monolayer PdS2 on graphite / ML-r2SCAN+rVV10 / ideal work of separation (unrelaxed) 0.31 J/m²
CuZn (110)/ML tin monoxide contact / ML-r2SCAN+rVV10 / ideal work of separation (unrelaxed) 0.91 J/m²